Neural-network predictions for known or invented materials (not simulated directly)

We ran ML-r2SCAN+rVV10 with HSE06 band edges on monolayer MoS2 on In(001) (remark: this method failed a lab check) and found that its electron Schottky barrier is 0.34 eV.